Estimated by a model fitted to DFT

{"formula": "cubic Nb₃Sn (110)/cubic Au (111)", "xc": "ML-r²SCAN+rVV10", "ideal work of separation [J m⁻²]": 4.17}
{"formula": "W (110) (Im3̄m)/cubic InTe (100)", "xc": "ML-r²SCAN+rVV10", "ideal work of separation [J m⁻²]": 2.35}
{"formula": "cubic PbS (111)/tetragonal ThSiO₄ (100)", "xc": "ML-r²SCAN+rVV10", "ideal work of separation [J m⁻²]": 0.36}
{"formula": "cubic Li (110)/orthorhombic Fe₃Al₂Si₄ (021)", "xc": "ML-r²SCAN+rVV10", "ideal work of separation [J m⁻²]": 2.27}